Values estimated by a neural network for materials that may not exist (not calculations):

Calculations on the (101) CoPt<sub>8</sub> surface in I4/mmm with an ML model of the study of adsorption in HSE06 (starting from r2SCAN's structures) yield a ΔE<sub>ads</sub>(CO) at the HSE06 level of -1.87 eV. Calculations on the (100) Ge<sub>2</sub>MgP<sub>4</sub>Zn surface in I-4 with ML-RPBE yield a hydrogen adsorption energy calculated with the RPBE functional of -0.05 eV.